Surrogate-model predictions

Q: What does ML-HSE give for the Na_{Hf}-O_{i} associate in monoclinic HfO2 (P21/c, #14)?
A: The binding energy (positive if they attract) (between neutral defects) is 1.84 eV.